Approximate values from a learned model for materials that may not exist (not first-principles results)

ML-DFT (r2SCAN) run on Al4CuSn8 (space group Pmm2) finished: ρ0λ along the best axis = 12.3 ×10⁻¹⁶ Ω m²
ML-DFT (r2SCAN) run on Sr2Ru3In2 (space group C2/m) finished: ρ0λ along the best axis = 15.5 ×10⁻¹⁶ Ω m²
ML-r2SCAN+rVV10 run on Th5NiSe6 (space group C2/m) finished: ρ0λ along the best axis = 29.2 ×10⁻¹⁶ Ω m²
ML-DFT (r2SCAN) run on IrPt2Cu (space group P4/mmm) finished: ρ0λ along the best axis = 6.46 ×10⁻¹⁶ Ω m²
ML-DFT (r2SCAN) run on Ti2AlSb3 (space group P-4m2) finished: ρ0λ along the best axis = 16.1 ×10⁻¹⁶ Ω m²
ML-DFT (r2SCAN) run on Ba2Pt4Pd3Al (space group P-4m2) finished: ρ0λ along the best axis = 18.7 ×10⁻¹⁶ Ω m²
ML-DFT (r2SCAN) run on Y7Ga5 (space group Pmm2) finished: ρ0λ along the best axis = 23.3 ×10⁻¹⁶ Ω m²
ML-DFT (r2SCAN) run on Sr3Sn2In2 (space group Immm) finished: ρ0λ along the best axis = 25.2 ×10⁻¹⁶ Ω m²
ML-DFT (r2SCAN) run on Mg3Pd12Te (space group P4/mmm) finished: ρ0λ along the best axis = 12.5 ×10⁻¹⁶ Ω m²
ML-DFT (r2SCAN) run on SbMg4Nb (space group P-3m1) finished: ρ0λ along the best axis = 18.6 ×10⁻¹⁶ Ω m²
ML-DFT (r2SCAN) run on CaRhAl (space group Pnma) finished: ρ0λ along the best axis = 12.2 ×10⁻¹⁶ Ω m²
ML-DFT (r2SCAN) run on SiNi4Ge3Au8 (space group P42/mmc) finished: ρ0λ along the best axis = 10.5 ×10⁻¹⁶ Ω m²
ML-DFT (r2SCAN) run on Fe4Co8Ga3Ge (space group R-3m) finished: ρ0λ along the best axis = 13.1 ×10⁻¹⁶ Ω m²
ML-DFT (r2SCAN) run on Nb2FeSb8Pd3 (space group R3m) finished: ρ0λ along the best axis = 26.2 ×10⁻¹⁶ Ω m²
ML-DFT (r2SCAN) run on Zn4RhAl (space group Cmmm) finished: ρ0λ along the best axis = 11.4 ×10⁻¹⁶ Ω m²
ML-DFT (r2SCAN) run on Ag4IrPd20 (space group P3) finished: ρ0λ along the best axis = 11.2 ×10⁻¹⁶ Ω m²